Sc3W on amorphous Al2O3 by ML-r2SCAN (remark: a learned potential made the glass) -> work of separation W_sep without relaxation 4.12 J/m^2
interface between HfAl3 and H-terminated diamond (110) by ML-r2SCAN with HSE06 band edges (remark: this method failed a lab check) -> φ_Bn 4.91 eV
In0.0625Ga0.9375Sb/AlP0.125Sb0.875 on InAs(110) by ML-HSE06 + SOC (remark: this method failed a lab check) -> band offset CBM(AlP0.125Sb0.875) − CBM(In0.0625Ga0.9375Sb) 0.33 eV
amorphous As21Te59Se20 by an ML model of a learned potential -> mass per unit volume 5.29 g cm⁻³
Mg (10-10)/1L GeS contact by ML-r2SCAN+rVV10 with HSE06 band edges (remark: this method failed a lab check) -> φ_Bn 0.61 eV
CdSiSb2 [I-42d] by ML-HSEsol -> static dielectric constant 15.0
cadmium aluminate [P21/m], migration of the cadmium vacancy, ion charge: 2, path: the easiest by ML-r2SCAN on a learned potential's paths -> activation barrier for hopping 0.77 eV
interface between PdIn and β-Ga2O3 (100) by ML-r2SCAN -> specific interface energy γ_i 1.21 J/m^2
MgHgS2 [Pna21] by ML-r2SCAN -> effective hole mass 1.53 m0
Ba3HfF10 [Cmcm], Al_Hf by ML-HSE06 (remark: further charges may be stable) -> E(0/-) - E_VBM 2.24 eV
Mg2ZnBN3 [I-4m2] by ML-G0W0 with spin-orbit coupling -> predicted electronic band gap 2.63 eV
Nb2Se3(111) surface [Fddd] by ML-r2SCAN -> E_vac − E_F 4.66 eV